Properties predicted by machine learning for known or invented materials (not calculations)

ML-r²SCAN+U run on LaAlO3 in Pnma, temp. 300 K finished: lattice heat conductivity = 8 W/mK
ML-r2SCAN run on CsNpO2(GeO3) in P63/mmc finished: hole effective mass in the ab plane = 22 m_0
ML-HSE06 run on Sr3Ca3TiO8 in Fm-3m finished: index of refraction (n) = 1.9
ML-r2SCAN run on K2GdHf2BO8 in Pc finished: single-crystal elastic constant C12 = 80 GPa
ML-r²SCAN+rVV10 with HSE06 band edges run on SnS in Pnma, substitutional iodine impurity at the sulfur site, under the most favorable growth conditions for the defect (remark: further charges may be stable) finished: ΔE_f(q = 0) with the Fermi energy at the VBM = 1.8 eV
ML-r2SCAN run on Au6Mn8Ga in R-3 finished: imaginary part of the dielectric constant due to interband transitions at 1 eV = 32
ML-r²SCAN + spin-orbit coupling run on K2NaLi2V2Bi3 in P-31m finished: valence-band spin splitting Δ_v = 0.0 meV
ML-r2SCAN run on HfV3As2P2 in P3m1 finished: R(450 nm) = 46 %
ML-r²SCAN+rVV10 run on melt-quenched amorphous Hf–Si–Sn–O–N (29.1 at.% Hf, 5 at.% Si, 4.2 at.% Sn, 32.1 at.% O and 29.6 at.% N) (remark: a learned potential made the glass) finished: average bond length = 2.10 Å
ML-HSE06 run on Be3Te2S in Cmc21 finished: cell volume per atom = 20 Å^3/atom
ML-HSE06 run on AsNiO3 in P21/m, (001)-oriented surface, from the bulk band edges finished: EA = 2.9 eV
ML-r2SCAN run on Dy3Th2Si3Ge4Rh3 in P4/nmm finished: CIELAB lightness L* = 75
ML-DD-r²SCANH run on KV3O8 in R3m finished: bandgap difference (lowest direct − fundamental, DD-r2SCANH) = 0.08 eV
ML-r²SCAN+U run on SnIrF6 in R-3 finished: conduction-band density-of-states effective mass = 12 m_0
ML-r²SCAN+rVV10 run on Ia-3 Dy2O3(110) on I-42d CuInS2(110) finished: minimum distance across the interface d_min = 2.1 Å
ML-r2SCAN run on CaNiAu in Pnma finished: ω_p,min = 3.0 eV
ML-r²SCAN+rVV10 run on CrZnAsF in P42/nmc finished: energetic preference for ferromagnetism over the lowest-lying alternative ordering = -16 meV per magnetic atom
ML-r2SCAN run on Sc2O3 in Pbcn, (001)-oriented surface finished: filled surface-state position with respect to the VB maximum = 0.33 eV
ML-r2SCAN run on Ag2InAlO4 in P-3m1 finished: v_l = 5.4 km/s
ML-HSE06 run on Tm2GeO4(OH)2 in C2/c finished: optical polarizability = 12 Å³ per formula unit
ML-r2SCAN run on Mg10Al18In3Ni6Pt6 in P-4m2 finished: volume-specific absorption cross-section σ_abs/V of a small sphere in H₂O (700–1350 nm) = 3.9 μm²/μm³
ML-r2SCAN run on HfMg2Y5 in C2/m finished: R(450 nm) = 55 %
ML-r²SCAN+rVV10 shifted to the HSE06 gap run on MgIn4P4Se in R3m finished: n(0) = 2.8
ML-r2SCAN run on Ce3(SeO3)4F in P63 finished: hole effective mass in the ab plane = 48 m_0